Estimates, from a fitted model

# ML-estimated elastic constant C11 [GPa]
Rb6NaCr2Fe3O14, 69
Zn$_{0.057}$Fe$_{0.893}$O, 245
Ni$_{2}$LaB$_{2}$N, 270
Mg$_{2}$EuSr$_{2}$ClF$_{9}$, 115
Au$_{0.16}$Ni$_{0.84}$, 243
CaIF (space group P4/nmm), 66
Cd$_{2}$MnLi$_{2}$F$_{10}$, 87
VGdTb$_{2}$O$_{7}$, 227
Re$_{4}$LaSb$_{12}$, 173
Mo$_{0.94}$W$_{0.06}$C, 641
RbCaCl3, 52
Li3Cu5Pd2F21, 85
Hg$_{0.33}$Li$_{0.67}$, 38.5
InMg$_{9}$Gd$_{3}$, 73
Ir$_{2}$HoB$_{2}$C, 342
BeSiP$_{2}$, 171
ordered Al$_{0.5}$In$_{0.5}$As (space group F$\bar{4}$3m), 100
NiPb(BO3)2, 300
cobalt digermanide (CoGe$_{2}$), 235
Zr0.1Mo0.9, 407
Gd$_{3}$AlBr$_{0.0905}$N$_{0.8145}$O$_{0.1}$, 151
Rh$_{0.75}$Ir$_{0.25}$, 456
CsRbCl2, 36.9
BaF$_{3}$, 82